Estimates, from a fitted model

For each compound: ML-estimated elastic stiffness constant C11 [GPa]; ML-estimated formation enthalpy [eV/at.]; ML-estimated highest phonon frequency [cm⁻¹]; ML-estimated shear modulus [GPa]
Tm4Ag3AsS9 = 110 -1.41 357 27.9
ZnSb2 = 69 -0.12 208 23.9
SrRu4Ge12 = 200 -0.30 297 60
ErFe4Sb12 = 170 -0.20 260 56
K3SbSBr4 = 25 -1.38 275 6.8
Ta0.3W0.7 = 440 -0.08 225 126
HoSeF = 140 -3.13 343 39.1
KTb3I10 = 30 -1.60 169 7.1
Al0.06Ga0.94 = 90 -0.06 277 29.8
Mn3Al10Rh4 = 240 -0.65 393 78
cubic CoCrMnGe (F-43m) = 220 -0.19 261 78
LiIn9Rh2 = 110 -0.32 268 29.7
Pd0.84Ag0.16 = 210 -0.04 220 47.9
KPt3 = 200 -0.15 221 53
CuSnEu2 = 67 -0.59 147 22.7
Nb0.78Cr2.22 = 360 -0.01 367 91